# Values estimated by a neural network for real and hypothetical materials

1. La3PdGa5O14 (P321): ML-r²SCAN+U and HSE06 effective e_33 along the optimum direction 0.38 C m⁻²